Estimates for ideal, clean interfaces

When Pm-3m PrCd(110) on Pmmn Cu3Sn(100) is calculated with estimated r²SCAN+rVV10, the work of separation is 2.14 J/m².
When P63/mmc NbSe2(0001) on R-3m Cs2O(10-14) is calculated with estimated r²SCAN+rVV10 (remark: this method failed a lab check: work of separation), the work of separation is 0.64 J/m².
When orthorhombic perovskite SrRuO$_{3}$(010) on top of hexagonal Cd(0001) is calculated with estimated r²SCAN+rVV10, the work of separation is 1.57 J/m².
When R-3c Ni3C(11-23) on Pna21 CdP2(110) is calculated with estimated r²SCAN+rVV10 (remark: this method failed a lab check: work of separation), the work of separation is 2.16 J/m².
We ran estimated r²SCAN+rVV10 on anti-ThCr2Si2-type La$_{2}$BiO$_{2}$(101) on top of tetragonal SnO$_{2}$(100) (remark: this method failed a lab check: work of separation) and found that its work of separation is 1.51 J/m².
We ran estimated r²SCAN+rVV10 on half-Heusler VFeSb(100) on top of cubic MgS(100) and found that its work of separation is 1.18 J/m².
When cubic ScB$_{12}$(111) on top of rhombohedral Bi(0001) is calculated with estimated r²SCAN+rVV10, the work of separation is 1.15 J/m².
When D8m V$_{5}$Si$_{3}$(101) on top of tetragonal Hf$_{2}$Ge(112) is calculated with estimated r²SCAN+rVV10, the work of separation is 4.17 J/m².
We ran estimated r²SCAN+rVV10 on monoclinic LaTaO$_{4}$(001) on top of mullite-type Bi$_{2}$Al$_{4}$O$_{9}$(010) and found that its work of separation is 0.96 J/m².
We ran estimated r²SCAN+rVV10 on D88 Ti$_{5}$Si$_{3}$(0001) on top of α-Ta(110) and found that its work of separation is 4.25 J/m².
When A15 Nb$_{3}$Au(110) on top of B2 ErMg(100) is calculated with estimated r²SCAN+rVV10, the work of separation is 3.32 J/m².
When L12 Ni$_{3}$Si(110) on top of cubic GaAs(110) is calculated with estimated r²SCAN+rVV10 (remark: this method failed a lab check: work of separation), the work of separation is 2.71 J/m².